# Estimates from a network trained on simulations for known or invented materials (not first-principles results)

Task: estimate the ML-r2SCAN result for Sc2Al3Pt2 in P63mc.
Answer: ν 0.293

Task: estimate the ML-r2SCAN result for Zr2MnAu in P4/mmm, No. 123.
Answer: ν 0.346